Properties predicted by machine learning for real and hypothetical materials (not simulated directly)

formula	symmetry	system	method	remark	result
Lu2O2Te	Pnma, #62	-	ML-G0W0 with spin-orbit coupling	-	estimated energy band gap 2.45 eV
ordered AgAlTe0.5Se1.5	C2, #5	point defect Te_Al	ML-HSE	further charges may be stable	(0/1+) thermodynamic transition level above the valence band edge 0.87 eV
Y4CoZn	C2/c	(20-1) surface	ML-r²SCAN	-	electron work function 3.16 eV
CuTiO3	R3c	Ti on Cu's site, in the growth that favours it most	ML-r2SCAN with HSE06 band edges	further charges may be stable	defect formation energy at mid-gap -0.12 eV
Fm-3m CaTe(100) on R-3m SrZrN2(10-14)	-	-	ML-r2SCAN+rVV10 with HSE06 band edges	-	valence-band edge of CaTe above that of SrZrN2 -0.06 eV
Rb2Zr4O9	C2/m, #12	-	ML-r²SCAN	-	average lattice thermal conductivity κL at 300 K without isotope scattering (Boltzmann transport equation, r2SCAN) 2.83 W/mK
FeCoAl4	C2/m, #12	-	ML-r²SCAN	-	unscreened plasma frequency 2.72 eV
In0.75Al0.1875Ga0.0625As/InP interface, pseudomorphic on AlAs(001)	-	-	ML-HSE06+SOC	this method failed a lab check	conduction-band edge of InP above that of In0.75Al0.1875Ga0.0625As 0.18 eV
GaAlO3	Pna21, #33	point defect Si_Ga	ML-HSE	further charges may be stable	(0/1+) thermodynamic transition level above the valence band edge 5.22 eV
BaIrGa4	Fmmm, #69	-	ML-r²SCAN	-	shear modulus 32.7 GPa
C12H9BrN4O(10-1) slab	P-1, #2	-	ML-r2SCAN+rVV10	-	IP 5.59 eV
InxAl1−xP (x = 0.25)/ZnSe1−xTex (x = 0.25) interface, pseudomorphic on GaAs0.9375Sb0.0625(001)	-	-	ML-HSE06+SOC	this method failed a lab check	valence-band edge of In0.25Al0.75P above that of ZnSe0.75Te0.25 -0.28 eV
CaMgC3	P21/m, #11	point defect C_i	ML-HSE	further charges may be stable	acceptor ionization energy (1−/0) 1.13 eV
Sr3MgRu2O9	P-3m1	-	ML-HSE	-	estimated energy band gap 2.38 eV
CrP2 contact on 3C-SiC(001)	-	-	ML-r²SCAN	-	interface energy per unit area 1.97 J/m^2
Ti6V18GeAu7(001) slab	I4mm, #107	-	ML-RPBE	-	DFT-RPBE adsorption energy E_ads of C 2.65 eV
a-Si0.55Ta0.45O2.23	-	-	ML-r²SCAN	a learned potential made the glass	static dielectric constant 8.3
HfZnP	P3, #143	-	ML-r2SCAN+rVV10	-	estimated energy band gap 0.00 eV
Ba3PdAs(10-2) slab	P21/c, #14	-	ML-r2SCAN+rVV10	-	E_surf 0.50 J/m^2
KMgAsO4	R-3, #148	-	ML-HSE	-	ε_inf 2.54
SrMo(BO3)2	R-3, #148	-	ML-PBE0	-	estimated energy band gap 2.71 eV
Cu3MoO6	P-1	-	ML-r²SCAN	-	heat of formation -1.25 eV atom⁻¹
P-3m1 TiTe2(0001) on R-3m BaGeF6(11-20)	-	-	ML-r2SCAN+rVV10 with HSE06 band edges	this method failed a lab check	Schottky barrier Φn 2.93 eV
HgxMg1−xTe (x = 0.125)/Cd0.5625Mg0.4375Se0.3125Te0.6875 interface, pseudomorphic on InSb(001)	-	-	ML-HSE06+SOC	this method failed a lab check	conduction-band edge of Cd0.5625Mg0.4375Se0.3125Te0.6875 above that of Hg0.125Mg0.875Te -0.50 eV
HfY5Zn4	P4mm, #99	-	ML-r²SCAN	-	bulk modulus 64 GPa
AlScO3/Ga2AsP	-	-	ML-r2SCAN with hybrid band edges	a learned potential made the glass; this method failed a lab check	conduction-band offset ΔEc (barrier for electrons) 1.88 eV
NaMoCl6	P42/m, #84	-	ML-HSE	-	ε_inf 3.76
a-Si0.81Ge0.19O2	-	-	ML-r²SCAN	a learned potential made the glass	static dielectric constant 4.09
P8H10As4O4	P-1	-	ML-r2SCAN+rVV10	-	estimated energy band gap 2.23 eV
ZnIn2SnP4	I-42m, #121	point defect Nd_Zn, Δμ at the growth limit of lowest defect ΔHf	ML-r2SCAN with HSE06 band edges	further charges may be stable	defect formation energy at mid-gap 2.04 eV
GaAs1−xSbx (x = 0.3125)/GaAs1−xSbx (x = 0.8125) interface, pseudomorphic on AlAs0.625Sb0.375(110)	-	-	ML-HSE06+SOC	this method failed a lab check	conduction-band edge of GaAs0.1875Sb0.8125 above that of GaAs0.6875Sb0.3125 0.38 eV
a-Ge0.39Si0.12Se0.49	-	-	ML-HSE	a learned potential made the glass	estimated bandgap without tail states 1.90 eV